Neural-network predictions for materials that may not exist (not simulated directly).

When WZr on amorphous HfSiO4 is calculated with ML-r2SCAN (remark: a learned potential made the glass), the unrelaxed W_sep is 2.44 J m⁻².

We ran ML-r2SCAN on a Tc3Ru gate on amorphous ZrO2 (remark: a learned potential made the glass) and found that its unrelaxed W_sep is 2.60 J m⁻².

We ran ML-r2SCAN on a Zn3Y gate on amorphous HfO2 (remark: a learned potential made the glass) and found that its unrelaxed W_sep is 2.44 J m⁻².

We ran ML-r2SCAN on Ba3Ti on amorphous ZrO2 with 2 O/nm² between them (remark: a learned potential made the glass) and found that its unrelaxed W_sep is 3.36 J m⁻².

When a Pt3La gate on amorphous SiO2 is calculated with ML-r2SCAN (remark: a learned potential made the glass), the unrelaxed W_sep is 1.22 J m⁻².

When a Mg3Mn gate on amorphous HfSiO4 is calculated with ML-r2SCAN (remark: a learned potential made the glass), the unrelaxed W_sep is 1.33 J m⁻².

When largely disordered Zr3Ni on amorphous HfO2 with 4.5 O/nm² between them is calculated with ML-r2SCAN (remark: a learned potential made the glass), the unrelaxed W_sep is 3.73 J m⁻².

We ran ML-r2SCAN on a crystalline AgPt gate on amorphous SiO2 (remark: a learned potential made the glass) and found that its unrelaxed W_sep is 0.33 J m⁻².

We ran ML-r2SCAN on a crystalline NiW gate on amorphous Al2O3 (remark: a learned potential made the glass) and found that its unrelaxed W_sep is 2.51 J m⁻².

We ran ML-r2SCAN on a La3Cu gate on amorphous Al2O3 (remark: a learned potential made the glass) and found that its unrelaxed W_sep is 3.22 J m⁻².

When a crystalline TaWN2 gate on amorphous ZrO2, interfacial oxygen 7 nm⁻² is calculated with ML-r2SCAN (remark: a learned potential made the glass), the unrelaxed W_sep is 4.35 J m⁻².

We ran ML-r2SCAN on Au3Ti on amorphous ZrO2 (remark: a learned potential made the glass) and found that its unrelaxed W_sep is 2.09 J m⁻².

When a W3Co gate on amorphous HfO2 is calculated with ML-r2SCAN (remark: a learned potential made the glass), the unrelaxed W_sep is 2.96 J m⁻².

We ran ML-r2SCAN on a crystalline Ti3YN4 gate on amorphous Al2O3 (remark: a learned potential made the glass) and found that its unrelaxed W_sep is 1.48 J m⁻².

When largely disordered La3Hf on amorphous HfO2 with 4.5 O/nm² between them is calculated with ML-r2SCAN (remark: a learned potential made the glass), the unrelaxed W_sep is 3.66 J m⁻².

We ran ML-r2SCAN on a largely disordered VRh gate on amorphous Al2O3, interfacial oxygen 4.5 nm⁻² (remark: a learned potential made the glass) and found that its unrelaxed W_sep is 2.57 J m⁻².

When a Ga3Sr gate on amorphous HfSiO4 is calculated with ML-r2SCAN (remark: a learned potential made the glass), the unrelaxed W_sep is 1.53 J m⁻².

When a largely disordered Zr3Ca gate on amorphous Al2O3, interfacial oxygen 2 nm⁻² is calculated with ML-r2SCAN (remark: a learned potential made the glass), the unrelaxed W_sep is 3.77 J m⁻².

We ran ML-r2SCAN on a crystalline W3ZrC4 gate on amorphous HfO2 (remark: a learned potential made the glass) and found that its unrelaxed W_sep is 1.83 J m⁻².

When CdAg on amorphous SiO2 is calculated with ML-r2SCAN (remark: a learned potential made the glass), the unrelaxed W_sep is 0.10 J m⁻².

We ran ML-r2SCAN on largely disordered Zr3Ni on amorphous Al2O3 with 2 O/nm² between them (remark: a learned potential made the glass) and found that its unrelaxed W_sep is 3.58 J m⁻².

When a Ru3Re gate on amorphous Al2O3, interfacial oxygen 7 nm⁻² is calculated with ML-r2SCAN (remark: a learned potential made the glass), the unrelaxed W_sep is 1.58 J m⁻².

We ran ML-r2SCAN on a Bi3Ti gate on amorphous HfO2 (remark: a learned potential made the glass) and found that its unrelaxed W_sep is 0.77 J m⁻².

We ran ML-r2SCAN on a largely disordered Ba3Nb gate on amorphous HfSiO4, interfacial oxygen 2 nm⁻² (remark: a learned potential made the glass) and found that its unrelaxed W_sep is 2.72 J m⁻².